ML-r²SCAN with HSE06 band edges gives a ZrSi2/Ge(110) Schottky junction (remark: this method failed a lab check) an n-type SBH of 0.53 eV.
ML-r²SCAN with HSE06 band edges gives a Hf5Si3/c-BN(001) Schottky junction (remark: this method failed a lab check) an n-type SBH of 3.11 eV.